{"compound": "ReCrMn₂O₆", "space_group": "P2₁/c, No. 14", "method": "ML-r²SCAN+U", "transverse sound velocity [km s⁻¹]": 3.55}
{"compound": "C₁₅H₁₅BiO₅", "space_group": "P1̄, No. 2", "method": "ML-r²SCAN+rVV10 shifted to the HSE06 gap", "theoretical maximum power conversion efficiency of a 0.5 μm thick solar cell from direct absorption [%]": 0.0}